# Approximate values from a learned model for real and hypothetical materials

## Lu6Zr3Nb3C10 (Amm2)
ML-r2SCAN results
rigidity modulus: 120 GPa

## CaTc/a-SiO2 interface
ML-r2SCAN results
remark: a learned potential made the glass
unrelaxed work of separation: 2.4 J/m²

## Ir2MgO6 (#150)
ML-r2SCAN results
predicted band-gap energy: 0.0 eV

## Ag9B3Cs4Sb3 (#212)
ML-r2SCAN results
intraband plasma frequency: 1.3 eV